By comparison, the ML-estimated Debye temperature of V0.6Ta0.4 is 283 K.
By comparison, the ML-estimated average atomic volume of Ga0.9866Ta0.9934Cr0.005Fe0.015O4 (P2/c, No. 13) is 10.79 Å³.